Surrogate-model predictions

Calculations on a silicon–nitrogen defect pair (Si_C–N_C) in carbon [#227] with ML-estimated HSE yield a pair binding energy (positive means attraction) for N_C⁰ + Si_C⁰ ⇌ (N_C-Si_C)⁰ of 1 eV.

With ML-estimated HSE, we obtain for a sulfur–sodium defect pair (S_C–Na_Si) in 4H-carborundum [#186] (remark: shallow levels aren't counted) a (2+/+) thermodynamic transition level above the valence band edge of 0.04 eV.

Calculations on a lutetium–calcium defect pair (Lu_Mo–Ca_Mo) in 2H-moly disulfide [#194] with ML-HSE yield a pair binding energy (positive means attraction) for neutral pair from neutral constituents of 0.83 eV.

Calculations on a manganese–oxygen defect pair (Mnᵢ–O_N) in disilicon dinitride oxide [#36] with ML-HSE yield a pair binding energy (positive means attraction) for O_N⁻ + Mnᵢ⁰ ⇌ (O_N-Mnᵢ)⁻ of 1.93 eV.

Calculations on a tellurium–iodine defect pair (Te_O–I_O) in monoclinic zirconium(IV) oxide with ML-predicted HSE yield a pair binding energy (positive means attraction) for Fermi energy at mid-gap of 0.6 eV.

With surrogate HSE, we obtain for a vacancy–tantalum defect pair (V_O–Ta_Al) in sapphire (aluminum(III) oxide) a pair binding energy (positive means attraction) for Ta_Al²⁺ + V_O⁰ ⇌ (Ta_Al-V_O)²⁺ of 1.08 eV.

With ML-predicted HSE, we obtain for a titanium–sodium defect pair (Ti_Si–Na_Si) in beta-trisilicon tetranitride a pair binding energy (positive means attraction) for Na_Si³⁻ + Ti_Si⁰ ⇌ (Na_Si-Ti_Si)³⁻ of 0.42 eV.

Calculations on Ga on B's site next to interstitial Cu in h-BN [P63/mmc] with ML-predicted HSE yield a pair binding energy (positive means attraction) for Ga_B⁰ + Cuᵢ⁺ ⇌ (Ga_B-Cuᵢ)⁺ of 0.56 eV.

Calculations on a fluorine–selenium defect pair (Fᵢ–Se_O) in o-hafnium(IV) oxide [#29] with ML-predicted HSE yield a pair binding energy (positive means attraction) for Se_O⁴⁺ + Fᵢ⁺ ⇌ (Se_O-Fᵢ)⁵⁺ of 1.99 eV.

With surrogate HSE, we obtain for an oxygen–strontium defect pair (Oᵢ–Sr_Si) in alpha-quartz silicon(IV) oxide a pair binding energy (positive means attraction) for Sr_Si²⁻ + Oᵢ⁰ ⇌ (Sr_Si-Oᵢ)²⁻ of 1.11 eV.

Calculations on a tin–iron defect pair (Sn_Zn–Fe_In) in indium gallium zinc oxide [#10] (ordered mixed crystal) with surrogate HSE (remark: shallow levels aren't counted) yield a (2+/+) thermodynamic transition level above the valence band edge of 1.9 eV.

Calculations on a sodium–hafnium defect pair (Na_Ca–Hf_Ca) in fluorite calcium difluoride with estimated HSE (remark: shallow levels aren't counted) yield a (+/0) thermodynamic transition level below the conduction band edge of 1.71 eV.

With ML-r²SCAN, we obtain for S migration by the interstitial mechanism in ZnSe [F-43m] (zinc-blende, charge +2) a migration barrier of 0.84 eV.

Calculations on a vacancy–sulfur defect pair (V_Ge–S_O) in argutite (germanium(IV) oxide) with surrogate HSE yield a pair binding energy (positive means attraction) for S_O⁰ + V_Ge²⁻ ⇌ (S_O-V_Ge)²⁻ of 3.29 eV.

With surrogate HSE, we obtain for a vacancy–barium defect pair (V_O–Ba_Ce) in cubic ceric oxide a pair binding energy (positive means attraction) for neutral pair from neutral constituents of 4.93 eV.

With surrogate HSE, we obtain for a vacancy–beryllium defect pair (V_Zr–Be_Hf) in hafnium zirconate [#7] (ordered mixed crystal) (remark: shallow levels aren't counted) a (4-/6-) thermodynamic transition level below the conduction band edge of 3.14 eV.